Estimates, from a fitted model

For each compound: ML-estimated room-temperature resistivity [μΩ cm]; ML-estimated bulk modulus K [GPa]; ML-estimated volume per atom [Å³]; ML-estimated elastic modulus E [GPa]
HoV₆Sn₅.₄Si₀.₆: 130, 123, 18.0, 193
Al₀.₁Ni₀.₉: 10, 186, 11.1, 214
MnTaTe₃: 506, 34.6, 26, 48.2
CoFeMnP₂: 180, 151, 11.8, 251
CaRh₂Si (I4/mmm): 22, 136, 16.0, 162
CeGePd₂: 120, 99, 19.3, 77
Au₃Zr: 23, 156, 17.7, 139
Li2Tm4InGe4: 90, 77, 21, 114
Ce₃InC₀.₉₃₄N₀.₀₂₃₈Li₀.₀₀₁₃ (Pm3̄m): 160, 59, 27, 85
B₆Lu: 31, 174, 9.5, 203
ErAl4Si2Ag: 39, 88, 18.8, 122
CFe₂O₂Yb (I4/mmm): 170, 146, 11.3, 176
SiY₃: 180, 57, 27, 91
K₄P₂Pt₇: 39, 63, 23, 67
AlCePt₃: 63, 137, 18.0, 156
Ir₂LaSr₂: 60, 55, 28, 59
Bi₀.₉₉O₀.₀₁: 80, 33.8, 35, 34.4
Ho₀.₇Dy₀.₃Pd₃S₄: 180, 114, 18.3, 81
SmSbGe: 100, 76, 24, 108